Machine-learning estimates, not calculations

formula, space group, system, theory, remark, result
o-HfO2, Pca21, nearest-neighbour pair of an extra O atom between lattice sites and the Mg-on-Hf substitution, surrogate HSE06, shallow levels aren't counted, transition level below conduction band (-2/-4) 3.36 eV
4H-SiC, -, copper atom at an interstitial site next to interstitial copper, surrogate HSE06, -, fixed-charge binding energy for Cu_i(-1) + Cu_i(+1) → Cu_i–Cu_i(0) 1.27 eV